Lu2CoTiO6 [P21/c], neutral O vacancy, O-rich
functional: ML-r2SCAN+U
formation energy: 6.3 eV

Ba3Tb2O6 [P42/mnm], neutral oxygen vacancy defect, O-rich
functional: ML-r2SCAN meta-GGA
formation energy: 6.3 eV

KVN2 [Fd-3m], neutral N vacancy, N-rich
functional: ML-r2SCAN meta-GGA
formation energy: 2.8 eV

NiAlBO4 [Pnma], neutral oxygen vacancy defect, O-rich
functional: ML-r2SCAN+U
formation energy: 6.6 eV

ErSnZr2 [R-3m], neutral zirconium vacancy defect, Zr-rich
functional: ML-r2SCAN meta-GGA
formation energy: 1.6 eV

Hf3Al2C [P4132], neutral aluminum vacancy defect, Al-rich
functional: ML-r2SCAN meta-GGA
formation energy: 2.7 eV

CaAlO2 [P21/c], neutral oxygen vacancy defect, O-rich
functional: ML-r2SCAN meta-GGA
formation energy: 6.5 eV

LaZnTa [P63/mmc], neutral lanthanum vacancy defect, La-rich
functional: ML-r2SCAN meta-GGA
formation energy: 2.3 eV

FeOsP [P-62m], neutral phosphorus vacancy defect, P-rich
functional: ML-r2SCAN meta-GGA
formation energy: 2.1 eV

K3AuSe [Pnma], neutral potassium vacancy defect, K-rich
functional: ML-r2SCAN meta-GGA
formation energy: 2.4 eV

KNaCo2Pt2O8 [I-4], neutral platinum vacancy defect, Pt-rich
functional: ML-r2SCAN meta-GGA
formation energy: 4.4 eV

GeSiSe3 [C2/m], neutral selenium vacancy defect, Se-rich
functional: ML-r2SCAN meta-GGA
formation energy: 1.8 eV

Mn2Au3 [I-4], neutral Au vacancy, Au-rich
functional: ML-r2SCAN meta-GGA
formation energy: 1.2 eV

FePaTcO6 [P-31c], neutral oxygen vacancy defect, O-rich
functional: ML-r2SCAN meta-GGA
formation energy: 4.4 eV

WMo3 [Fm-3m], neutral tungsten vacancy defect, W-rich
functional: ML-r2SCAN meta-GGA
formation energy: 3.2 eV

Nb7Ti22TaW3Bi33 [Cm], neutral bismuth vacancy defect, Bi-rich
functional: ML-r2SCAN meta-GGA
formation energy: 1.3 eV

MnPt5Ge [P4/mmm], neutral platinum vacancy defect, Pt-rich
functional: ML-r2SCAN meta-GGA
formation energy: 1.4 eV

Ga5SnSb3Te [P1], neutral gallium vacancy defect, Ga-rich
functional: ML-r2SCAN+rVV10
formation energy: 1.6 eV

CaAl3Zn11Pt [I41/amd], neutral zinc vacancy defect, Zn-rich
functional: ML-r2SCAN meta-GGA
formation energy: 0.3 eV

Pd6Si5 [P21/m], neutral silicon vacancy defect, Si-rich
functional: ML-r2SCAN meta-GGA
formation energy: 0.9 eV

YInSi2O7 [C2/m], neutral oxygen vacancy defect, O-rich
functional: ML-r2SCAN+U
formation energy: 5.5 eV

La4Nb4O13 [F-43m], neutral oxygen vacancy defect, O-rich
functional: ML-r2SCAN+rVV10
formation energy: 6.0 eV

Pt3ZnSi5 [C2/c], neutral platinum vacancy defect, Pt-rich
functional: ML-r2SCAN meta-GGA
formation energy: 2.8 eV

CaGaGePt [P1], neutral calcium vacancy defect, Ca-rich
functional: ML-r2SCAN meta-GGA
formation energy: 2.9 eV

SrLuCu [Imma], neutral Cu vacancy, Cu-rich
functional: ML-r2SCAN meta-GGA
formation energy: 0.8 eV

Pd3Si [C2/m], neutral silicon vacancy defect, Si-rich
functional: ML-r2SCAN meta-GGA
formation energy: 2.9 eV

NbRuTi [Pnma], neutral ruthenium vacancy defect, Ru-rich
functional: ML-r2SCAN meta-GGA
formation energy: 3.1 eV

Y3Ga3Bi17RhO36 [P-1], neutral yttrium vacancy defect, Y-rich
functional: ML-r2SCAN meta-GGA
formation energy: 9.9 eV

Na2SnSe2S [Cmc21], neutral sulfur vacancy defect, S-rich
functional: ML-r2SCAN+rVV10
formation energy: 1.7 eV

EuPd2Zn [Pnma], neutral zinc vacancy defect, Zn-rich
functional: ML-r2SCAN meta-GGA
formation energy: 1.5 eV

Na3SbSe3 [P213], neutral selenium vacancy defect, Se-rich
functional: ML-r2SCAN+rVV10
formation energy: 2.3 eV

Ba8Pd5 [Amm2], neutral Ba vacancy, Ba-rich
functional: ML-r2SCAN meta-GGA
formation energy: 1.2 eV